Surrogate-model predictions for known or invented materials:

| crystal | space group | functional | binding energy of the electron polaron [meV] |
|---|---|---|---|
| GaCaAgSe3 | C2/c | ML-r2SCAN+rVV10 and r2SCAN | 19 |